Predictions of a model fitted to DFT.

Formula	Symmetry	System	Theory	Remark	E_vac − E_VBM [eV]
OF	C2, no. 5	(10-1) surface, from the bulk band edges	ML-HSE06	-	10.25
Sr2ScGaO6	I4/m	(121) surface, from the bulk band edges	ML-r2SCAN	-	6.13
AgTmSiS4	P2_12_12_1, no. 19	(010) surface, from the bulk band edges	ML-HSE06	4f levels left out	7.03
double perovskite Sr2HoRuO6	-	(010) surface, from the bulk band edges	ML-r2SCAN	4f levels left out	5.59
mercury zinc telluride (HgZn3Te4)	P-4m2, no. 115	(113) surface, from the bulk band edges	ML-HSE06	-	5.44
FeAsO4	P-1, no. 2	(10-1) surface, from the bulk band edges	ML-r²SCAN+U	-	8.38
Pd(SbO4)2	C2/m	(111) surface, from the bulk band edges	ML-HSE06	-	8.77
ErAsTe	Pnma, no. 62	(100) surface, from the bulk band edges	ML-r2SCAN	4f levels left out	4.12
CsMgTlSnO4	R3c, no. 161	(13-41) surface, from the bulk band edges	ML-r2SCAN	-	5.13
ZrAsO4	P2/c, no. 13	(11-1) surface, from the bulk band edges	ML-HSE06	-	7.69
Sc(IO3)3	R-3, no. 148	(0001) surface, from the bulk band edges	ML-r2SCAN	-	7.01
copper gallium oxide (CuGa3O5)	P2_1/m, no. 11	(001) surface, from the bulk band edges	ML-HSE06	-	6.45